Machine-learning estimates, not calculations

According to ML-HSE06 hybrid DFT, a Ni_{i}-Be_{Hf} pair in monoclinic HfO2 has a complex binding energy for neutral pair from neutral constituents (positive means attraction) of 5.47 eV.

At the surrogate HSE06 hybrid DFT level, a H_{i}-Mg_{O} pair in MgO (No. 225) (remark: shallow levels aren't counted) shows a transition level (3+/5+) above Ev of 1.84 eV.